The following values are all machine-learning estimates of the named functional's results, rather than calculations or measurements. Some random noise has been added.

The value we adopt for the ML-predicted r2SCAN+rVV10 work of separation of NiSi(111) coated with Sb(0001), with 1.71 ML of hydrogen at the boundary (remark: this method has passed no lab check, and failed one on pairs that react) is 0.6 J/m².
The ML-predicted DFT-r2SCAN prediction for the work of separation of Ni(111)/baddeleyite-type HfO$_{2}$(001) with 7.6 atoms/nm² of boron between film and substrate (remark: not checked against measurements) is 1.71 J/m².
Method: ML-predicted r2SCAN+rVV10; property: work of separation (relaxed, with the impurity staying on whichever surface gives the lower energy); structure: Sb(0001) on LaPO$_{4}$(010) with hydrogen at 11.6 atoms per nm² trapped beneath the film (remark: this method failed a lab check: a work of adhesion's change between two substrates); value: 0.37 J/m².
As for a film of Al(111) on Nb-ended NbB$_{2}$(0001) with carbon at 1.7 atoms per nm² at the interface (remark: not checked against measurements), the work of separation with ML-predicted DFT-r2SCAN comes out at 3.7 J/m².
The relaxed work of adhesion for baddeleyite-type HfO$_{2}$(001) covered first with hydrogen at 9.5 atoms per nm² and then with Sn(100) (remark: not checked against measurements), according to ML-predicted DFT-r2SCAN, is 0.15 J/m².
Next is a film of Al(001) on corundum-type Al$_{2}$O$_{3}$(0001) with 7.2e14 phosphorus atoms per square centimetre at the interface (remark: this method failed a lab check: a work of adhesion's change between two substrates), where ML-predicted r2SCAN+rVV10 puts the separation energy per unit area (after relaxation, impurity kept on the side that minimizes the energy) at 1.4 J/m².
ML-predicted DFT-r2SCAN predicts the work of adhesion (energy per area to part the interface into relaxed surfaces, leaving the impurity where the energy is lower) for TiAl(101)/Ti-ended Ti$_{2}$SnC(0001) with 1.4e15 atoms/cm² of titanium between film and substrate (remark: not checked against measurements) to be 3.9 J/m².
Using ML-predicted r2SCAN+rVV10, we find that the relaxed separation energy per unit area for CuAu(101)/YOF(0001) with 2.4e14 atoms/cm² of aluminum between film and substrate (remark: this method failed a lab check: a work of adhesion's change between two substrates) is about 0.8 J/m².
The table lists the ML-predicted DFT-r2SCAN relaxed work of separation (impurity left on the energetically preferred surface) for the Cd(0001)-on-TiO2-ended BaTiO$_{3}$(001) interface carrying 5.3e14 atoms/cm² of carbon (remark: not checked against measurements) as about 0.16 J/m².
The impurity-modified work of separation that ML-predicted r2SCAN+rVV10 assigns to La$_{2}$O$_{3}$(0001) coated with Cr(110), with 4.7 atoms of boron per square nanometre at the boundary (remark: this method failed a lab check: a work of adhesion's change between two substrates) is 1.9 J/m².
The table lists the ML-predicted r2SCAN+rVV10 relaxed interfacial work of separation for the interface between Al(001) and Al-ended AlB$_{2}$(0001) containing 4.3e14 atoms/cm² of chlorine (remark: this method has passed no lab check, and failed one on pairs that react) as 0.8 J/m².
The predicted interfacial work of separation (both surfaces relaxed, impurity retained by the one that binds it more strongly) for W(110) bonded to Pd$_{2}$Si(11$\bar{2}$1) with carbon at a dose of 9.4e14 cm^-2 in between (remark: not checked against measurements), using ML-predicted DFT-r2SCAN, is 1.5 J/m².
The predicted work of adhesion (energy per area to part the interface into relaxed surfaces, leaving the impurity where the energy is lower) for W(110) on TiN(110) with oxygen at a coverage of 0.41 ML between them (remark: this method has passed no lab check, and failed one on pairs that react), using ML-predicted r2SCAN+rVV10, is 1.63 J/m².
Next is CuPd(110) in contact with PtCoO$_{2}$(01$\bar{1}$2) across an interface containing sulfur at an areal density of 7.7 nm^-2 (remark: not checked against measurements), where ML-predicted DFT-r2SCAN puts the work of separation (relaxed separated slabs minus the joined interface, per unit area, with the impurity on its preferred side) at about 0.9 J/m².
In the case of the Rh(111)-on-corundum-type Al$_{2}$O$_{3}$(0001) interface carrying 11.5 atoms of nitrogen per square nanometre (remark: not checked against measurements), the relaxed work of adhesion from ML-predicted DFT-r2SCAN is 0.5 J/m².
Within the ML-predicted r2SCAN+rVV10 approximation, the impurity-modified work of separation for W(110) on Ti$_{5}$Si$_{3}$(10$\bar{1}$0) with sulfur at 0.64 monolayer coverage between them (remark: this method has passed no lab check, and failed one on pairs that react) takes the value 1.2 J/m².
